Machine-learning estimates, not calculations

Formula	Functional	Work of interfacial separation [J m-2]
P3121 Se(10-10) on P63/mmc Na3P(0001)	ML-predicted r2SCAN+rVV10	1.11
Sr2Nb2O7 (010) [Cmc21]/Ga2AsP (112) [P-4m2] [zincblende (110)] interface	ML-predicted r2SCAN+rVV10	0.92